# Machine-learning estimates for real and hypothetical materials (not first-principles results)

Ag1 F2 Mo1 O4 P1 (space group I-4) | ML-r²SCAN+rVV10 | binding energy per atom relative to free atoms (SOC included): 4.93 eV/atom
Al-Ni-Sn compound AlNiSn3 (space group Cmmm) | ML-r2SCAN | binding energy per atom relative to free atoms (SOC included): 3.46 eV/atom
Ca-Ni-Cu-Sn compound Ca2Ni3CuSn4 (space group P-4m2) | ML-r2SCAN | binding energy per atom relative to free atoms (SOC included): 3.77 eV/atom
Y-Au-W compound YAuW2 (space group P4/mmm) | ML-r²SCAN+rVV10 | binding energy per atom relative to free atoms (SOC included): 6.01 eV/atom
In3 Se2 Sr2 Zn1 (space group Cm) | ML-r2SCAN | binding energy per atom relative to free atoms (SOC included): 3.05 eV/atom
Br3 Mg3 Sb1 (space group Pm-3m) | ML-r²SCAN+rVV10 | binding energy per atom relative to free atoms (SOC included): 2.96 eV/atom
Y-Bi-Rh-Pd compound Y3Bi3RhPd2 (space group P-62m) | ML-r2SCAN | binding energy per atom relative to free atoms (SOC included): 4.27 eV/atom
ordered Na0.2Cs0.8Cl (space group C2/m) | ML-r²SCAN+rVV10 | binding energy per atom relative to free atoms (SOC included): 3.31 eV/atom